Estimated by a model fitted to DFT

Calculations on a vacancy of O next to interstitial Co in α-quartz GeO2 in P3121 with ML-HSE (remark: shallow levels aren't counted) yield an ε(2+/3+) − E<sub>v</sub> of 1.17 eV.

With ML-predicted HSE, we obtain for the Be–Ta complex (BeSr–TaSr) in tetragonal SrTiO<sub>3</sub> an E<sub>bind</sub> (> 0 is attractive) for (Be<sub>Sr</sub>-Ta<sub>Sr</sub>)[3+] from Be<sub>Sr</sub>[0] + Ta<sub>Sr</sub>[3+] of 0.34 eV.

Calculations on the Mn–vacancy pair moving on the Hf sublattice in polar orthorhombic HfO<sub>2</sub> in Pca2<sub>1</sub> (charge state -1) with ML-r²SCAN yield a migration barrier of 2.66 eV.

With ML-estimated r²SCAN, we obtain for Ti hopping between interstitial positions in 4H-SiC in P6<sub>3</sub>mc (charge state 0) a migration barrier of 2.64 eV.

Calculations on Be on Ga's site next to interstitial Cr in β-Ga2O3 in C2/m with ML-predicted HSE (remark: shallow levels aren't counted) yield an ε(+/2+) − E<sub>v</sub> of 1.95 eV.

Calculations on the B–F complex (BLa–FO) in hexagonal La<sub>2</sub>O<sub>3</sub> with ML-predicted HSE (remark: shallow levels aren't counted) yield an ε(3-/-) − E<sub>v</sub> of 4.93 eV.

With ML-HSE, we obtain for B on Zr's site next to Nb on Zr's site in monoclinic ZrO2 in P21/c (remark: shallow levels aren't counted) an ε(2+/3+) − E<sub>v</sub> of 0.3 eV.

With surrogate HSE, we obtain for the S–vacancy complex (SSe–VZn) in zinc-blende ZnSe an E<sub>bind</sub> (> 0 is attractive) for neutral defects of 0.35 eV.

With surrogate r²SCAN, we obtain for the Zn–vacancy pair moving on the N sublattice in WC-type TaN in P-6m2 a migration barrier of 4.73 eV.

With surrogate HSE, we obtain for the F–Na complex (F<sub>O</sub>–Na<sub>i</sub>) in cubic Y<sub>2</sub>O<sub>3</sub> (remark: shallow levels aren't counted) an ε(-/0) − E<sub>v</sub> of 5.62 eV.

Calculations on Ta hopping between interstitial positions in θ-Al<sub>2</sub>O<sub>3</sub> in C2/m (charge state +2) with ML-estimated r²SCAN yield a migration barrier of 1.11 eV.

Calculations on Bi on Si's site next to interstitial Fe in diamond cubic Si in Fd-3m with surrogate HSE yield an E<sub>bind</sub> (> 0 is attractive) for (Bi<sub>Si</sub>-Fe<sub>i</sub>)[2+] from Bi<sub>Si</sub>[+] + Fe<sub>i</sub>[+] of -0.37 eV.